Estimates, from a fitted model

compound | ML-estimated mean atomic volume [Å³]
Re16Ce9LiO35 = 13.1
HfC3SeCl6O8 = 20
BiCuAs2S6 [P-1, no. 2] = 22
EuTlAsSe4 = 28
CdAg5PC2O4 = 14.7
Ba4LiClO4 = 21
Br5ErFO4PTe = 25
Pr2CoB10 = 10.2
CaBr2O4 = 16.0
CaSnHN5 = 13.1
Cd3Co7Sm2 [P6/mmm, no. 191] = 16.3
Ba2Bi5HO10 = 17.4
Al3CaNaN4 = 12.0
MgCaNa2P2S8 = 22
SnMnHg2S4 [I-42m, no. 121] = 24
Eu3Ca2P4Se2S9 = 24